Estimated by a model fitted to DFT

| formula | space group | system | method | remark | result |
|---|---|---|---|---|---|
| C | Fd-3m | Zr atom at an interstitial site with charge +2, diamond-cubic | ML-estimated HSE06 | - | migration barrier 2.9 eV |
| Hf0.5Zr0.5O2 in hafnia's polar orthorhombic form, with Hf and Zr in alternate (001) planes | - | Cd in place of one Zr atom paired with Cd replacing a Zr atom | ML-predicted HSE06 | shallow levels aren't counted | thermodynamic 0/-1 level above the valence band 1.04 eV |
| polar orthorhombic HfO2 | - | Co at an interstitial site next to Co at an interstitial site | ML-estimated HSE06 | - | fixed-charge binding energy (q = 0) 0.37 eV |
| zircon (ZrSiO4) | - | Ge at a Si site next to substitutional In on the Zr sublattice | surrogate HSE06 | shallow levels aren't counted | -1/-3 ionization level above the VBM 6.13 eV |
| rock-salt MgO | - | Be occupying one Mg site adjacent to Ti substituting for Mg | ML-HSE06 | shallow levels aren't counted | +1/0 ionization level above the VBM 4.8 eV |
| BN | F-43m | Zn on the B sublattice paired with a single In atom replacing B at nearest-neighbour distance | ML-predicted HSE06 | - | complex binding energy, In_B(0) + Zn_B(-1) → In_B–Zn_B(-1) -0.34 eV |
| α-Al2O3 | - | nearest-neighbor pair of a fluorine atom at an interstitial site and titanium at an aluminum site | estimated HSE06 | shallow levels aren't counted | position of the +1/0 level above the VBM 1.08 eV |
| ZnSe | - | As interstitial with charge -1, zinc-blende | surrogate r2SCAN | - | migration barrier 0.69 eV |
| TiO2 | I41/amd | P migration by the vacancy mechanism, anatase, on O's site, paired with a vacancy of O, charge -1 | surrogate HSE06 | - | rate-limiting migration barrier 3.01 eV |
| bixbyite In2O3 | Ia-3 | nearest-neighbour configuration of Cd on the In sublattice and the F-on-O substitution | ML-HSE06 | - | equilibrium binding energy at mid-gap 0.7 eV |
| cubic Y2O3 | - | complex of Ca on the Y site and Ga replacing an Y atom | ML-predicted HSE06 | shallow levels aren't counted | ε(-1/-3) referenced to the valence band edge 5.3 eV |
| CaF2 | - | interstitial B atom with charge +1, fluorite-type | surrogate HSE06 | - | migration barrier 0.94 eV |